# Learned estimates of DFT results for real and hypothetical materials (not simulated directly)

Q: What does ML-DFT-r2SCAN give for Sr6Rh2Ga in Immm?
A: The reflectance (λ = 450 nm) is 49 %.

Q: What does ML-r2SCAN+rVV10 give for Rb5Se2Cl in I4/mcm?
A: The phonon cutoff frequency is 170 1/cm.

Task: estimate the ML-r2SCAN+U result for BaGdBe2O5 in P4/mmm.
Answer: C13 80 GPa

Task: estimate the ML-r2SCAN+rVV10 result for amorphous zirconium yttrium oxide (Y/(Zr+Y) = 0.37) (remark: a learned potential made the glass).
Answer: average bond length 2.20 Å

Task: estimate the ML-DFT-r2SCAN result for Y3Al3Ag4Au2 in Pmmm.
Answer: absorptive part of the interband relative permittivity at 2 eV 12

Task: estimate the ML-DFT-r2SCAN result for NaP3O8 in P-3.
Answer: m* of holes parallel to the (001) plane 5 m_0

Task: estimate the ML-DFT-r2SCAN result for NbFeAl in Imma.
Answer: worst-axis ρ0λ 28 ×10⁻¹⁶ Ω m²

Task: estimate the ML-DFT-r2SCAN result for PtIn4 in P4/mmm.
Answer: minimum Drude plasma frequency over polarization directions 6.7 eV

Q: What does ML-r2SCAN+U give for MgNi3O4 in Pm-3n (for T = 300 K)?
A: The Λ_median of heat-carrying phonons is 188 nm.

Task: estimate the ML-DFT-r2SCAN result for WSc2GeN4 in I-42m.
Answer: atomization energy per atom 6.0 eV per atom

Task: estimate the ML-r2SCAN+U result for PrNiO3 in Pnma (remark: 4f moments left out).
Answer: degree of transport spin polarisation 100 %

Q: What does ML-DFT-r2SCAN give for Ca3YIn2Si2Ni2 in P4mm?
A: The width of the hyperbolic frequency range is 0.00 eV.